This document contains no calculations or measurements, only machine-learned estimates of what each named method would give. Some random noise has been added.

Entry for TiN(001) deposited over Al at 6.5 atoms per nm² on caesium chloride-type RuSi(110) (remark: not checked against measurements): estimated DFT (r2SCAN) interfacial work of separation (both surfaces relaxed, impurity retained by the one that binds it more strongly) = 1.1 J m⁻².
Modelling the Cd(0001)/Al2O3(100) (β-gallia type) interface after the addition of 0.69 ML of O (remark: this method failed a lab check: a work of adhesion's change between two substrates) with estimated r²SCAN+rVV10, one finds that the film-substrate work of separation (including relaxation, with the impurity remaining on the surface where it is more stable) is 0.8 J m⁻².
The table lists the estimated r²SCAN+rVV10 work of separation for the Ag(001)/rutile-type SnO2(101) stack with 9.2 atoms/nm² of C between the layers (remark: this method failed a lab check: a work of adhesion's change between two substrates) as 0.7 J m⁻².
With exchange and correlation described by estimated r²SCAN+rVV10, the film-substrate work of separation (including relaxation, with the impurity remaining on the surface where it is more stable) for Cu(001) deposited over B at 8.7 atoms per nm² on aluminium diboride-type MgB2(10-11) (remark: this method has passed no lab check, and failed one on pairs that react) is 2.7 J m⁻².
For the work of separation (relaxed, with the impurity staying on whichever surface gives the lower energy) for RuAl(110) in contact with CrB-type TaB(111) across an interface containing S at 0.19 monolayer coverage (remark: this method has passed no lab check, and failed one on pairs that react), the estimated r²SCAN+rVV10 value is 2.7 J m⁻².
Note that the estimated DFT (r2SCAN) relaxed work of separation for the interface between Rh(001) and rutile-type IrO2(100) containing 4.7 C atoms per square nanometre (remark: not checked against measurements) is about 1.58 J m⁻².
For the work of separation after relaxation for Fe(110) on bixbyite-type Sc2O3(110) with 7.3e14 C atoms per square centimetre trapped beneath the film (remark: this method failed a lab check: a work of adhesion's change between two substrates), the estimated r²SCAN+rVV10 value is 1.05 J m⁻².
If estimated r²SCAN+rVV10 is used for NiAl(110) on K-terminated cubic perovskite-type KMgF3(001) with 2.1 atoms/nm² of C where the two meet (remark: this method failed a lab check: a work of adhesion's change between two substrates), the resulting film-substrate work of separation (including relaxation, with the impurity remaining on the surface where it is more stable) is 0.5 J m⁻².
Estimated DFT (r2SCAN) work of separation (relaxed, with the impurity staying on whichever surface gives the lower energy) for a film of TiN(001) on Mo-terminated A15-type Mo3Si(110) with Al at 0.54 monolayer coverage at the interface (remark: not checked against measurements): 0.8 J m⁻².
For Al-terminated 211 MAX-type Ti2AlN(0001) coated with In(101), with an amount of C equivalent to 1/4 ML at the boundary (remark: this method has passed no lab check, and failed one on pairs that react), we find the estimated r²SCAN+rVV10 relaxed adhesion energy (work per area to split the interface, minimized over which surface keeps the impurity) to be 1.1 J m⁻².
The predicted separation energy per unit area (after relaxation, impurity kept on the side that minimizes the energy) for Ni(001) on ZrO2(-111) (baddeleyite type) with 9.0 Cr atoms per square nanometre trapped beneath the film (remark: this method failed a lab check: a work of adhesion's change between two substrates), using estimated r²SCAN+rVV10, is 2.4 J m⁻².
Using estimated r²SCAN+rVV10, we find that the work of adhesion (energy per area to part the interface into relaxed surfaces, leaving the impurity where the energy is lower) for rock salt-type VN(110) coated with Cr(110), with O at a coverage of 0.58 ML at the boundary (remark: this method has passed no lab check, and failed one on pairs that react) is about 2.05 J m⁻².
The value we adopt for the estimated DFT (r2SCAN) impurity-modified work of separation of the Cu(001)/C40-type TaSi2(0001) stack with 2.5 atoms of C per square nanometre between the layers (remark: not checked against measurements) is about 2.51 J m⁻².
Using estimated DFT (r2SCAN), we find that the interfacial work of separation for RuAl(110)/HfO2(210) (polar orthorhombic hafnia type) with 6.1 atoms/nm² of F between film and substrate (remark: not checked against measurements) is 1.0 J m⁻².
In the case of Ta(110) deposited over Si at a dose of 2.7e14 cm^-2 on HfO2(110) (polar orthorhombic hafnia type) (remark: this method failed a lab check: a work of adhesion's change between two substrates), the impurity-modified work of separation from estimated r²SCAN+rVV10 is 1.60 J m⁻².
The predicted work of separation for an interface holding an amount of N equivalent to 2/3 ML between Al3Sc(111) and rock salt-type HfC(001) (remark: this method has passed no lab check, and failed one on pairs that react), using estimated r²SCAN+rVV10, is 1.09 J m⁻².
The relaxed separation work (lower of the values for leaving the impurity on the film or on the substrate) that estimated DFT (r2SCAN) assigns to an overlayer of Sn(100) on lithium niobate-type LiNbO3(11-20) with C at a dose of 4.9e14 cm^-2 at the buried interface (remark: not checked against measurements) is 0.5 J m⁻².
In this work, the relaxed work of separation (impurity left on the energetically preferred surface) for Nb(110) deposited over Cr at a coverage of 1 ML on TiO2-terminated cubic perovskite-type BaTiO3(001) (remark: not checked against measurements) at the estimated DFT (r2SCAN) level is about 2.84 J m⁻².
